Surrogate-model predictions for materials that may not exist:

We ran ML-PBEsol+U on BeSiB2N4 (#82) (remark: without LO-TO splitting) and found that its ω_max(Γ) is 991 cm^-1.